Estimates, from a fitted model

# ML-estimated band gap [electron volts]; ML-estimated Debye temperature [K]; ML-estimated melting temperature [K]; ML-estimated high-frequency permittivity; ML-estimated highest phonon frequency [cm^-1]
AgB0.95Sb0.05F5 = 2.2, 222, 579, 2.64, 1094
RbLa(TeO3)2 = 3.7, 240, 1226, 3.62, 758
PrEuCd3AgP4 = 1.0, 246, 1357, 13.0, 295
Zr2ON2 = 2.9, 548, 2609, 7.1, 715
Cs0.92Rb0.08EuBr3 (space group Pnma, no. 62) = 2.9, 131, 961, 2.77, 159
RbNa8Ga1.2Al1.8As6 = 1.3, 258, 1104, 6.6, 364
KSc(IO3)4 = 4.4, 243, 857, 3.82, 828
Cd0.01Ga0.99Te0.01As0.99 = 1.4, 334, 1421, 11.0, 268
Ga3.2Sb0.8SnS7 = 2.5, 246, 1150, 6.0, 412
Al0.01Si0.99O2 (space group P4_2/mnm, no. 136) = 8.7, 1199, 1763, 3.28, 958
Y0.91V0.09N0.83O0.15 = 1.6, 500, 2349, 6.8, 626
Mg2VN3 = 2.5, 619, 1738, 5.7, 876
MgPdO3 = 1.9, 537, 1569, 6.5, 641
CeY3Se6 = 1.2, 251, 1836, 7.6, 226
Ca0.5Hg0.5Se = 1.8, 185, 1253, 7.7, 202
CsIn0.4W1.6S6 = 2.0, 157, 1029, 5.2, 517
Sr0.9Ca0.1O = 5.6, 434, 2471, 3.48, 375
KFeHgSe3 = 1.3, 154, 908, 6.6, 278
Li9Bi2.85Sb0.15P8O29 = 4.3, 434, 1110, 3.03, 1135
RbNdP2S7 = 3.0, 220, 1044, 4.77, 587
RuS1.764O0.196 (space group Pa-3, no. 205) = 1.3, 528, 1769, 13.1, 504
Ag2Sr0.94Ba0.06GeS4 = 1.8, 218, 1204, 5.9, 399
Pr9BiW3Br10O19 = 3.1, 270, 1536, 4.60, 776
Nd2Ag4O5 (space group Pnna, no. 52) = 2.5, 251, 1407, 5.3, 535